Machine-learning estimates, not calculations

compound & functional & remark & interfacial work of separation [J m⁻²] \\
\hline
Cmcm Zr3AlN(010) on P-3m1 CaZn2P2(10-11) & surrogate r2SCAN+rVV10 & this method failed a lab check: work of separation & 2.29 \\
Ti$_{3}$InN(111) [Pm$\bar{3}$m] on top of CoSi$_{2}$(111) [Fm$\bar{3}$m] & surrogate r2SCAN+rVV10 & - & 3.58 \\
BaMg$_{2}$Bi$_{2}$(10$\bar{1}$1) [P$\bar{3}$m1] on top of Ag$_{2}$O(100) [Pn$\bar{3}$m] & surrogate r2SCAN+rVV10 & - & 2.01 \\
Fm-3m InTe(111) on P-3m1 MgBr2(0001) & surrogate r2SCAN+rVV10 & this method failed a lab check: work of separation & 0.2 \\